# ML estimates for materials that may not exist

With ML-r2SCAN, we obtain for Ti5TaAl2 (Pbam) a minimum unscreened plasma energy over polarizations of 2.2 eV.
Calculations on V4CrNi (P4/mmm) with ML-r2SCAN yield a minimum unscreened plasma energy over polarizations of 3.0 eV.
Calculations on SrLa3Al2 (Pmc21) with ML-r2SCAN yield a minimum unscreened plasma energy over polarizations of 1.7 eV.
Calculations on IrPd6Mg5 (Cmmm) with ML-r2SCAN yield a minimum unscreened plasma energy over polarizations of 3.3 eV.
Calculations on Ca10Ga5Ag8SbPd12 (Immm) with ML-r2SCAN yield a minimum unscreened plasma energy over polarizations of 2.7 eV.
With ML-r²SCAN+rVV10, we obtain for La4BiPTe2 (P2/m) a minimum unscreened plasma energy over polarizations of 2.8 eV.
With ML-r2SCAN, we obtain for Dy2CoBi2 (P63/mmc) a minimum unscreened plasma energy over polarizations of 1.6 eV.
Calculations on NiPdSe4 (P2/m) with ML-r²SCAN+rVV10 yield a minimum unscreened plasma energy over polarizations of 3.7 eV.
Calculations on Hf4Al2CrGaPt3 (P3m1) with ML-r2SCAN yield a minimum unscreened plasma energy over polarizations of 1.1 eV.
With ML-r2SCAN, we obtain for Sr6NiGe6Rh2 (Pm) a minimum unscreened plasma energy over polarizations of 1.1 eV.
Calculations on ZrCu2 (Immm) with ML-r2SCAN yield a minimum unscreened plasma energy over polarizations of 3.9 eV.
Calculations on Mg2Pt9 (C2/m) with ML-r2SCAN yield a minimum unscreened plasma energy over polarizations of 3.0 eV.
With ML-r2SCAN, we obtain for Sr2TiGaGe3Mo2Pd4 (P-4m2) a minimum unscreened plasma energy over polarizations of 1.3 eV.
With ML-r2SCAN, we obtain for Ca3Zn8Al (R3m) a minimum unscreened plasma energy over polarizations of 4.3 eV.
With ML-r2SCAN, we obtain for Ni2Pt6Ge (C2/m) a minimum unscreened plasma energy over polarizations of 3.4 eV.
Calculations on U3Co9Ir4 (I4/mmm) with ML-r2SCAN yield a minimum unscreened plasma energy over polarizations of 2.1 eV.